Estimates for ideal, clean interfaces

Formula	Functional	Remark	Work of separation [J/m²]
R-3m CuGaO2(01-12) on P63/mmc AgCoO2(10-10)	estimated r²SCAN+rVV10	-	1.3
film of Ag(001) on Y-terminated aluminium diboride-type YB2(11−21)	estimated r²SCAN+rVV10	this method has passed no lab check, and failed one on pairs that react	1.9
F-43m BAs(111)B on F-43m ZnTe(110)	estimated r²SCAN+rVV10	-	0.6
cubic BaSnO3(100)/rhombohedral KDyS2(10-14) interface	estimated r²SCAN+rVV10	-	1.8
I4/mmm In(110) on Im-3m Ta(110)	estimated r²SCAN+rVV10	-	2.7
cubic TmNiSb(100)/cubic TaRuSb(110) interface	estimated r²SCAN+rVV10	-	2.7
I4/mcm Zr2Ni(211) on Fm-3m LaBi(100)	estimated r²SCAN+rVV10	-	1.8
cubic Ca(100)/orthorhombic Ca2Si(011) interface	estimated r²SCAN+rVV10	this method failed a lab check: work of separation	1
trigonal HfTe2(0001)/orthorhombic PdGe(111) interface	estimated r²SCAN+rVV10	-	0.9
cubic Nb3Pt(110)/tetragonal Hf5Te4(110) interface	estimated r²SCAN+rVV10	-	2.4
hexagonal ZnS(10-10)/monoclinic AlNbO4(001) interface	estimated r²SCAN+rVV10	-	0.6
film of Ru(0001) on FeB-type TiSi(210)	estimated r²SCAN+rVV10	this method has passed no lab check, and failed one on pairs that react	4.6
trigonal BaMg2Sb2(10-11)/trigonal SrMg2N2(0001) interface	estimated r²SCAN+rVV10	-	0.8
R-3m RbTmO2(0001) on R-3 CaPtF6(01-12)	estimated r²SCAN+rVV10	-	0.9
cubic SmRh(100)/hexagonal Nb5N6(10-10) interface	estimated r²SCAN+rVV10	-	4
orthorhombic Sr2Ge(001)/hexagonal MgTe(11-20) interface	estimated r²SCAN+rVV10	-	0.8
film of Cu(001) on Sr-terminated orthorhombic perovskite-type SrZrO3(101)	estimated r²SCAN+rVV10	this method failed a lab check: a work of adhesion's change between two substrates	1
hexagonal V2GaC(0001)/monoclinic As2Te3(100) interface	estimated r²SCAN+rVV10	this method failed a lab check: work of separation	2.9
hexagonal Hf5Si3(10-10)/cubic CaF2(110) interface	estimated r²SCAN+rVV10	this method failed a lab check: work of separation	1.3
tetragonal TiAlN2(001) [rock salt (100)]/hexagonal Pt2Ge(10-11) interface	estimated r²SCAN+rVV10	-	2.6
rhombohedral Ni3S2(01-12)/cubic Pt(110) interface	estimated r²SCAN+rVV10	-	4.2
film of Cu3Au(111) on thortveitite-type Y2Si2O7(111)	estimated r²SCAN+rVV10	this method failed a lab check: a work of adhesion's change between two substrates	0.8
cubic MgPd(100)/cubic Pt(110) interface	estimated r²SCAN+rVV10	-	4.1
W(110) [Im-3m]/tetragonal Ga2AsP(100) [zincblende (110)] interface	estimated r²SCAN+rVV10	this method failed a lab check: work of separation	3
rhombohedral Y2C(0001)/hexagonal YGa2(10-11) interface	estimated r²SCAN+rVV10	-	2.1
cubic PrPt2(110)/cubic Si(110) interface	estimated r²SCAN+rVV10	this method failed a lab check: work of separation	3.2
P63/mmc VP(10-10) on P63/mmc Ti3SiC2(10-12)	estimated r²SCAN+rVV10	-	3
cubic Ir(100)/cubic CoAl(110) interface	estimated r²SCAN+rVV10	-	5.5
orthorhombic Ru2Si(010)/cubic TlCl(110) interface	estimated r²SCAN+rVV10	this method failed a lab check: work of separation	1
hexagonal Tc(0001)/monoclinic ZrTe3(001) interface	estimated r²SCAN+rVV10	-	1.8
cubic TmTl(110)/rhombohedral CaSnO3(01-12) interface	estimated r²SCAN+rVV10	this method failed a lab check: work of separation	2.3
orthorhombic LaRh(111)/cubic Pt(111) interface	estimated r²SCAN+rVV10	-	3.7